We used a machine-learned model to estimate what the named method would give for every value below; these are not calculations or measurements. Some random noise has been added.

Based on estimated r2SCAN, the best-site segregation energy (interface minus semiconductor interior) for the ZrSi/Ge(111) heterointerface hosting one Cl atom in an interstitial position (remark: an idealized interface) is estimated at -3.1 eV.
The table lists the estimated r2SCAN energy of segregation (dopant at the optimal interface site minus dopant in the semiconductor) for substitutional Zn at the boundary between Ge(111) and a film of Ni3Ge (remark: an idealized interface) as about -1.0 eV.
What does estimated r2SCAN give for the relaxed separation work of the Ce(111)/PtCoO2(11-20) interface after the addition of 12.7 C atoms per square nanometre (remark: not checked against measurements)? 1.8 J m⁻².
Question: For C on Ga's site next to Mn on Ga's site in wurtzite GaN (P63mc), what is the binding energy of the complex (> 0 is attractive) for neutral pair from neutral constituents in estimated HSE06? Answer: 0.6 eV.
